Estimated by a model fitted to DFT

* HoHg(110) [Pm-3m] deposited on LiPb(11-20) [R-3m]: estimated r2SCAN+rVV10 work of separation W_sep 1.7 J/m2
* Ru5Si3(100) [Pbam] deposited on dicobalt boride (211) [I4/mcm]: estimated r2SCAN+rVV10 work of separation W_sep 4.8 J/m2
* copper(001)/FeB-structured titanium monosilicide (110): estimated r2SCAN+rVV10 (remark: this method has passed no lab check, and failed one on pairs that react) work of separation W_sep 2.9 J/m2
* Hf5Al3N(10-11) [P63/mcm] deposited on molybdenum(111) [Im-3m]: estimated r2SCAN+rVV10 work of separation W_sep 4.1 J/m2